Approximate values: calculated results with some random noise added.

Estimated lowest total energy found for defects 4.5 Å apart minus that of the nearest pair in the -3 charge state for the Ca_Ga–Li_Ga complex in wurtzite GaN (P6₃mc, No. 186) (approximate r2SCAN): -0.3 eV.
Here the migration energy in the (0 0 1) plane for diffusion of interstitial Ru in SiC (P6₃mc, No. 186, 4H, q = +2) is given by approximate r2SCAN as about 3.07 eV.
We consider a substitutional B impurity (Al or Ga site) at the Al₀.₅Ga₀.₅As/GaAs(001) interface (1.56×10¹⁴ atoms/cm²), for which the approximate r2SCAN site energy when replacing gallium in the second atomic layer of GaAs, with the main interface site taken as zero is about 0.01 eV.
The (-2/-3) thermodynamic transition level above the valence band edge that approximate HSE06 assigns to the Mg_Si–Sc_Si complex in 4H-SiC (P6₃mc, No. 186) is about 1.67 eV.
With the approximate r²SCAN+rVV10 with HSE06 band edges functional, the conduction band lineup (SnSe measured from In₂Se₃-oct) for the SnSe/In2Se3-oct vdW heterojunction (remark: unreliable, as it has next to no gap) works out to 1.88 eV.
The change in electron Schottky barrier height for Al for Si in plane 4 (site 8, with 4 Si as neighbours) at a contact of amorphous Ti0.50Si0.50 on Si, wide sample 7, according to approximate r²SCAN (VASP, relaxed, force limit: 0.01), is 0.35 eV.
Approximate r²SCAN (VASP, relaxed) puts the energy of segregation from the bulk for Si-site P at the junction of amorphous Ti₀.₅₀Si₀.₅₀ with Si (sample no. 11, layer 2, site no. 1, local environment: 1 Ti, 4 Si) at about -0.4 eV.
This section concerns Cd on Ga's site next to interstitial Li in wurtzite GaN (P63mc), whose binding energy Eb (positive if bound) for neutral pair from neutral constituents in approximate HSE06 is 3.3 eV.
The predicted binding energy Eb (positive if bound) for EF at the VBM for a vacancy of Hf next to a vacancy of O in HfSiO4 (I41/amd) (remark: the host may rearrange around v_Hf–v_O(+3); v_Hf–v_O(+3) may not be converged; the host may rearrange around v_Hf(+2)), using approximate HSE06, is 0.76 eV.
System: Cr migration by the interstitial mechanism in GeO2 (P3121, α-quartz, charge +3, unpaired electrons: 3); functional: approximate HSE06; migration barrier along [0 0 1]: about 0.51 eV.
Density functional theory with approximate HSE06 + spin-orbit coupling puts the conduction band lineup (In₀.₀₆₂₅Al₀.₁₈₇₅Ga₀.₇₅As measured from Al₀.₃₇₅Ga₀.₆₂₅As) for the AlₓGa₁₋ₓAs (x = 0.375)–In₀.₀₆₂₅Al₀.₁₈₇₅Ga₀.₇₅As heterointerface, (001) orientation, at the in-plane lattice constant of GaAs at -0.16 eV.
Estimated lowest total energy found for defects 4.97 Å apart minus that of the nearest pair in the +2 charge state for the Zr_Sc–Zr_Sc complex in cubic Sc₂O₃ (approximate r2SCAN): about 0.00 eV.
Density functional theory with approximate r²SCAN+rVV10 puts the unrelaxed separation energy per unit area for a VTe₂ contact to monolayer α-In₂Se₃ (tetrahedral In down) at about 0.38 J/m^2.
